Crystal & Symmetry & Functional & Estimated E$_{g}$ [eV] \\
\hline
Si$_{2}$H$_{2}$Se$_{3}$ & P6$_{1}$, #169 & ML-DD-r2SCANH with spin-orbit coupling & 4.5 \\
CdAl$_{2}$N$_{2}$ & R-3m, #166 & ML-GW (G₀W₀@r2SCAN) & 0.4 \\
MgBeTe2 & I-42d & ML-DFT-HSE06 & 2.9 \\
Li$_{2}$(AsO$_{4}$)(OH)·2H$_{2}$O & P2$_{1}$/c, #14 & ML-DFT-HSE06 & 6.5 \\